Output of a DFT surrogate for possibly hypothetical materials:

When LaNiInRuO6 in P21 is calculated with ML-r2SCAN+U, the hole effective mass is 5.2 m_e.

We ran ML-r2SCAN with HSE06's shift on amorphous Nb66Pb34 oxide (remark: a learned potential made the glass; this method failed a lab check) and found that its estimated Tauc bandgap E$_g$ is 3.90 eV.

We ran ML-HSE06 on CoTiTe$_4$ in P2/m and found that its estimated band-gap energy is 0.00 eV.

When vacancy-mediated Ca self-diffusion in Ca$_5$SrO$_6$ in C2/m (ion charge: 2, path: the easiest) is calculated with ML-HSE06 on a learned potential's paths, the migration barrier is 1.65 eV.